Output of a DFT surrogate for known or invented materials.

ML-r2SCAN+rVV10 shifted to the HSE06 gap gives Rb$_2$Mg$_3$Te$_4$ [C222] a birefringence at 589 nm of 0.024.
ML-r2SCAN+rVV10 shifted to the HSE06 gap gives ZrNb$_3$I$_6$Cl$_2$F$_8$ [P$\bar{1}$] a birefringence at 589 nm of 0.6.
ML-r2SCAN+rVV10 shifted to the HSE06 gap gives Ba$_5$Al$_2$Sb$_6$ [Pbam] a birefringence at 589 nm of 0.4.
ML-r2SCAN+U shifted to the HSE06 gap gives V$_{12}$Cr$_5$Co$_6$O$_{52}$ [P3m1] a birefringence at 589 nm of 0.22.